{"formula": "Se56Te36Ge8 glass", "xc": "ML-r²SCAN+rVV10", "remark": "a learned potential made the glass", "Young's modulus E [GPa]": 15.9}
{"formula": "amorphous Bi73Hf27 oxynitride with 44% N", "xc": "ML-r²SCAN+rVV10", "remark": "a learned potential made the glass", "Young's modulus E [GPa]": 66}